amorphous Si75Zn17B8 oxide
functional: ML-r2SCAN+rVV10
remark: a learned potential made the glass
elastic modulus: 57 GPa